Predictions of a model fitted to DFT for real and hypothetical materials:

When monoclinic HCa2ReN4 (P2_1/m) is calculated with ML-r2SCAN shifted to the HSE06 gap, the refractive index at 589 nm is 2.45. When Ba2Ni(PO4)2 (C2/m) is calculated with ML-r2SCAN shifted to the HSE06 gap, the refractive index at 589 nm is 1.68. We ran ML-r2SCAN shifted to the HSE06 gap on ZrNbWN5 (Cmc21) and found that its refractive index at 589 nm is 3.35. We ran ML-r2SCAN+rVV10 shifted to the HSE06 gap on monoclinic Si21H16O3 (P2_1) and found that its refractive index at 589 nm is 2.57. We ran ML-r2SCAN shifted to the HSE06 gap with spin–orbit coupling on rhombohedral cesium rubidium iodide CsRbI2 (R-3m) and found that its refractive index at 589 nm is 1.74. We ran ML-r2SCAN+rVV10 shifted to the HSE06 gap on orthorhombic Bi4Se3S3 (Pmc2_1) and found that its refractive index at 589 nm is 4.84. When monoclinic C10H13N3O3 (P2_1) is calculated with ML-r2SCAN+rVV10 shifted to the HSE06 gap, the refractive index at 589 nm is 1.81. We ran ML-r2SCAN+rVV10 shifted to the HSE06 gap on tetragonal barium strontium chloride Ba3SrCl8 (I4/mmm) and found that its refractive index at 589 nm is 1.73. When K2RuSe3O12 (C2/m) is calculated with ML-r2SCAN shifted to the HSE06 gap, the refractive index at 589 nm is 1.88. We ran ML-r2SCAN shifted to the HSE06 gap on monoclinic strontium zinc hafnium oxide Sr3ZnHf4O12 (Pm) and found that its refractive index at 589 nm is 2.00. When monoclinic strontium manganese oxide SrMn4O8 (C2/m) is calculated with ML-r2SCAN+U shifted to the HSE06 gap, the refractive index at 589 nm is 2.14. We ran ML-r2SCAN shifted to the HSE06 gap on Sr2CeMgS5 (Cmc21) and found that its refractive index at 589 nm is 2.57. When tetragonal Ca2Ag2NiO2Se2 (I4/mmm) is calculated with ML-r2SCAN shifted to the HSE06 gap, the refractive index at 589 nm is 2.91. We ran ML-r2SCAN shifted to the HSE06 gap on C20H13N3S (P-1) and found that its refractive index at 589 nm is 2.08. When trigonal Al2GeCl2 (P-3m1) is calculated with ML-r2SCAN+rVV10 shifted to the HSE06 gap, the refractive index at 589 nm is 2.77. When monoclinic C2H3CdCl2N3Te (P2_1/c) is calculated with ML-r2SCAN+rVV10 shifted to the HSE06 gap, the refractive index at 589 nm is 1.98.